Learned estimates of DFT results for materials that may not exist:

With ML-r2SCAN with HSE06 band edges, we obtain for an IrSn2 contact on AlN(0001) (remark: this method failed a lab check) an n-type Schottky barrier height of 2.57 eV.
Calculations on an YPb3 contact on α-Ga2O3(0001) with ML-r2SCAN with HSE06 band edges (remark: this method failed a lab check) yield an n-type Schottky barrier height of 0.43 eV.